rubidium hexachloroplatinate (Fm-3m) by ML-r2SCAN and r2SCAN+rVV10 -> static dielectric constant 5.14
zinc aluminate (Fd-3m) by ML-PBE0 -> static dielectric constant 8.8
Na4Al2Ti5Nb4O25 (P1) by ML-HSEsol -> static dielectric constant 33.8
Er2BeV2Zn4O11 (Pc) by ML-r2SCAN and r2SCAN+rVV10 -> static dielectric constant 14.7
KGdCuO3 (Immm) by ML-r2SCAN+U and HSE06 -> static dielectric constant 12.2
Bi2MnCoO6 (P1) by ML-r2SCAN+U and HSE06 -> static dielectric constant 39.2
Sr2(CN2)Cl2 (P-3m1) by ML-DFT-r2SCAN -> static dielectric constant 5.89
Ca2Mg3Co5F20 (I4/mcm) by ML-r2SCAN+U and HSE06 -> static dielectric constant 7.2
ordered AlAs0.5P0.5 (P-4m2) by ML-r2SCANh -> static dielectric constant 9.5
gallium iodate (P6_3) by ML-DFT-r2SCAN -> static dielectric constant 8.8
Ag2MnSiS4 (I-42m) by ML-r2SCAN and r2SCAN+rVV10 -> static dielectric constant 8.4
SrGdSbON2 (P2_1/m) by ML-DFT-r2SCAN -> static dielectric constant 16.3
Tl3Mn2PaSe6 (P2_1) by ML-r2SCAN and r2SCAN+rVV10 -> static dielectric constant 22.7
Ta2O5 (Pmmn) by ML-DFT-HSE06 -> static dielectric constant 33.1
CsHg2H5 (P2_1/m) by ML-r2SCAN and r2SCAN+rVV10 -> static dielectric constant 8.6
Li3Co5Ge2Te2O18 (P-1) by ML-r2SCAN+U, with HSE06's ε∞ -> static dielectric constant 11.7
ordered Cs6In0.5Ga0.5Sb3 (P2_1/m) by ML-r2SCAN and r2SCAN+rVV10 -> static dielectric constant 11.7
Be15WS16 (I-43m) by ML-DFT-r2SCAN -> static dielectric constant 8.0
Na3HfSc2O9 (C2) by ML-r2SCAN+U and HSE06 -> static dielectric constant 11.5
Ca4Ta3CuO12 (Cmm2) by ML-DFT-r2SCAN -> static dielectric constant 32.7
TlScZr2Se6 (Pca2_1) by ML-DFT-r2SCAN -> static dielectric constant 26.6
Lu11Y5O24 (C2) by ML-DFT-r2SCAN -> static dielectric constant 12.5
GeSe (C2) by ML-r2SCAN and r2SCAN+rVV10 -> static dielectric constant 16.4
AgGdTi2O6 (Pmn2_1) by ML-r2SCAN+U, with HSE06's ε∞ -> static dielectric constant 86